Li3MgSi4 (#5), (001) surface plane by ML-r²SCAN -> WF 3.7 eV